Estimates for ideal, clean interfaces

{"formula": "orthorhombic Ni3B(010)/tetragonal AgTcO4(101)", "xc": "ML-predicted r2SCAN+rVV10", "remark": "this method failed a lab check: work of separation", "work of separation (WoS) [J/m^2]": 2.22}
{"formula": "tetragonal NbTe4(110)/cubic SiGe(110)", "xc": "ML-predicted r2SCAN+rVV10", "remark": "this method failed a lab check: work of separation", "work of separation (WoS) [J/m^2]": 1.11}
{"formula": "C49 ZrSi2(001)/CsCl-type HoMg(110)", "xc": "ML-predicted r2SCAN+rVV10", "work of separation (WoS) [J/m^2]": 2.5}
{"formula": "zinc-blende BN(111)B/trigonal CaSb2O6(11-20)", "xc": "ML-predicted r2SCAN+rVV10", "work of separation (WoS) [J/m^2]": 2.79}
{"formula": "anti-Ruddlesden-Popper Na4OI2(001)/monoclinic TaON(100)", "xc": "ML-predicted r2SCAN+rVV10", "work of separation (WoS) [J/m^2]": 0.33}
{"formula": "rutile-type RuO2(110)/cubic TiC(100)", "xc": "ML-predicted r2SCAN+rVV10", "work of separation (WoS) [J/m^2]": 2.66}
{"formula": "tetragonal MgF2(100)/cubic Rb3AuO(110)", "xc": "ML-predicted r2SCAN+rVV10", "work of separation (WoS) [J/m^2]": 0.32}
{"formula": "P6/mmm TiB2(10-11) on Pnma HfSi(001)", "xc": "ML-predicted r2SCAN+rVV10", "work of separation (WoS) [J/m^2]": 2.76}
{"formula": "V(110)/CuAl2-structured Ta2Si(101) stack", "xc": "ML-predicted r2SCAN+rVV10", "remark": "this method has passed no lab check, and failed one on pairs that react", "interfacial cleavage energy [J/m^2]": 4.92}
{"formula": "hexagonal Nb2GaC(0001)/hexagonal CaIn2P2(0001)", "xc": "ML-predicted r2SCAN+rVV10", "remark": "this method failed a lab check: work of separation", "work of separation (WoS) [J/m^2]": 2.91}
{"formula": "hexagonal NiSb(10-10)/monoclinic HfZrO4(10-2) [ferroelectric hafnia (210)]", "xc": "ML-predicted r2SCAN+rVV10", "remark": "this method failed a lab check: work of separation", "work of separation (WoS) [J/m^2]": 0.61}
{"formula": "orthorhombic MoGe2(001)/L12 ThRh3(100)", "xc": "ML-predicted r2SCAN+rVV10", "work of separation (WoS) [J/m^2]": 4.42}
{"formula": "hexagonal GaN(0001)A/GaSe(0001) (P6_3/mmc)", "xc": "ML-predicted r2SCAN+rVV10", "work of separation (WoS) [J/m^2]": 0.6}
{"formula": "tetragonal Bi2O2Te(101)/orthorhombic MgTi2O5(001)", "xc": "ML-predicted r2SCAN+rVV10", "work of separation (WoS) [J/m^2]": 0.57}
{"formula": "cubic CuBr(110)/orthorhombic ScAlN2(110) [wurtzite (10-10)]", "xc": "ML-predicted r2SCAN+rVV10", "work of separation (WoS) [J/m^2]": 0.97}
{"formula": "P-Ti3AlC(100)/trigonal Ac2O3(0001)", "xc": "ML-predicted r2SCAN+rVV10", "remark": "this method failed a lab check: work of separation", "work of separation (WoS) [J/m^2]": 1.48}
{"formula": "Ir(111)/molybdenum disilicide-structured WSi2(101) stack", "xc": "ML-predicted r2SCAN+rVV10", "remark": "this method has passed no lab check, and failed one on pairs that react", "interfacial cleavage energy [J/m^2]": 4.45}
{"formula": "cubic Ba3SnO(100)/rhombohedral SmSI(0001)", "xc": "ML-predicted r2SCAN+rVV10", "remark": "this method failed a lab check: work of separation", "work of separation (WoS) [J/m^2]": 0.87}
{"formula": "P63/mmc WSe2(0001) on P212121 BaSiO3(001)", "xc": "ML-predicted r2SCAN+rVV10", "work of separation (WoS) [J/m^2]": 0.33}
{"formula": "V(110)/MnP-structured PtSi(111) stack", "xc": "ML-predicted r2SCAN+rVV10", "remark": "this method has passed no lab check, and failed one on pairs that react", "interfacial cleavage energy [J/m^2]": 4.25}
{"formula": "Imm2 Cu2GeTe3(101) on Pna21 ZnCl2(100)", "xc": "ML-predicted r2SCAN+rVV10", "remark": "this method failed a lab check: work of separation", "work of separation (WoS) [J/m^2]": 0.57}
{"formula": "Pnma Cr3C2(001) on P63mc PbI2(0001)", "xc": "ML-predicted r2SCAN+rVV10", "remark": "this method failed a lab check: work of separation", "work of separation (WoS) [J/m^2]": 0.83}
{"formula": "P42/mnm MoO2(100) on R-3c TeO3(01-12)", "xc": "ML-predicted r2SCAN+rVV10", "remark": "this method failed a lab check: work of separation", "work of separation (WoS) [J/m^2]": 2.87}
{"formula": "hexagonal LaGa2(0001)/TiO2(101) (I4_1/amd)", "xc": "ML-predicted r2SCAN+rVV10", "remark": "this method failed a lab check: work of separation", "work of separation (WoS) [J/m^2]": 2.14}